## monoclinic Ag₆Ge₂SiS₉(021) slab [Cc]
ML-r2SCAN meta-GGA results
γ_surf: 0.34 J m-2

## HfNiRh4Zn2 [P4/mmm], (112) surface
ML-r2SCAN meta-GGA results
γ_surf: 2.07 J m-2